amorphous tantalum silicon zinc oxide (Ta$_{0.88}$Si$_{0.08}$Zn$_{0.04}$O$_{2.4}$) was studied in ML-r2SCAN+rVV10 (remark: a learned potential made the glass), where its formation energy equals -2.99 eV/atom.

Within ML-rev-vdW-DF2, La2AuTe4 (P21/m) is found to have a predicted band gap of 0.00 eV.